Properties predicted by machine learning.

| formula | symmetry | method | remark | result |
|---|---|---|---|---|
| amorphous Al95H5 at 2.281 g/cm³ | - | ML-r²SCAN+rVV10 | a learned potential made the glass; the potential biases the coordination | average CN 6.0 |
| β-Ga<sub>2</sub>O<sub>3</sub> (001) with a ScSb overlayer | - | ML-r²SCAN with HSE06 band edges | this method failed a lab check | p-type Schottky barrier 4.25 eV |
| Hf2Pd2In | Cmmm | ML-r²SCAN | - | estimated band gap with SOC 0.00 eV |
| V<sub>6</sub>RhAg | Pm-3 | ML-r²SCAN | - | N(E<sub>F</sub>) including spin-orbit coupling 0.92 per eV per atom |
| Zr<sub>5</sub>Co<sub>2</sub>Cu<sub>2</sub>Ru | Pm-3m | ML-r²SCAN | - | bulk modulus (K) 138 GPa |
| Ca<sub>3</sub>AlAs<sub>3</sub> | Cmce | ML-r²SCAN and r²SCAN+rVV10 | - | highest infrared-active longitudinal optical mode frequency 383 cm^-1 |
| K<sub>2</sub>Na<sub>2</sub>Ca<sub>2</sub>SnP<sub>4</sub> | C2 | ML-r²SCAN + SOC | - | valence-band spin splitting 0.07 meV |
| ZnNi<sub>9</sub>Sb<sub>2</sub>Ir<sub>5</sub>W<sub>3</sub> | P31m | ML-r²SCAN | - | optical reflectivity R at 633 nm 58.7 % |